Properties predicted by machine learning (not simulated directly)

At the ML-DFT-r2SCAN level, amorphous As86Mn14 oxide (remark: a learned potential made the glass) shows a formation energy per atom (ΔEf) of -1.82 eV atom⁻¹. At the ML-DFT-r2SCAN level, the (0001) surface of Mo2Zn9Si3 (P-3m1) shows a γ_surf of 1.09 J m-2. According to ML-DFT-r2SCAN, amorphous SiO2/HfO2 with an oxide layer of 50% Dy and 50% Tc (remark: a learned potential made the glass; this method failed a lab check; the HfO2 is largely crystalline) has a ΔVt of -0.288 V. At the ML-DFT-r2SCAN level, a-Al2O3 with a Ta3W overlayer (remark: a learned potential made the glass) shows a work of separation with slabs frozen at the interface geometry of 3.08 J m-2. According to ML-DFT-r2SCAN, ZrNi2Si2 on GaP(110) has an interface energy E_int of 1.01 J m-2. According to ML-DD-RSH-CAM, Rh at the Ta position (Rh_Ta) in aluminium tantalate (AlTaO4) (C2/m) (remark: further charges may be stable) has an acceptor level (0/-1) above Ev of 2.87 eV. According to ML-r²SCAN+rVV10, C6H16Br2O2 (P2_1/c) has a hole effective mass mp* of 7.0 m₀. According to ML-r²SCAN+D3, amorphous As43Te57 (remark: a learned potential made the glass) has a formation energy per atom (ΔEf) of 0.12 eV atom⁻¹. According to ML-r²SCAN+rVV10, amorphous Si18C10N24H48 (at.%, 1.831 g/cm3) (remark: a learned potential made the glass) has a formation energy per atom (E_form) of -0.49 eV atom⁻¹. At the ML-r²SCAN with HSE06 band edges level, GaN(0001) contacted by Zr3Ir (remark: this method failed a lab check) shows an electron Schottky barrier of 0.73 eV. At the ML-r²SCAN with hybrid band edges level, amorphous Ba0.8B0.2O1.1 on GaN (remark: a learned potential made the glass; this method failed a lab check) shows a conduction band offset (Ba0.8B0.2O1.1 minus GaN) of 1.09 eV. According to ML-DFT-HSE06, the ordered ReSe0.5S1.5 (100) surface (Imm2) (from the bulk band edges) has an ionisation energy of 5.56 eV. At the ML-r²SCAN+rVV10 level, Nb2O5(111) covered by Ni(111) (remark: this method failed a lab check) shows an ideal work of separation (W_sep) of 1.31 J m-2. According to ML-HSE06 with spin-orbit coupling where it matters, over all directions, CsTaTeAs2O9 (P-42c) has an effective mass of electrons of 1.26 m₀. According to ML-DFT-r2SCAN, Sr2In7Sn (P-4m2) has a formation enthalpy of -0.37 eV atom⁻¹. According to ML-DD-r²SCANH with spin-orbit coupling, Ba2SiTe4 (P2_1/m) has an estimated band gap of 2.05 eV.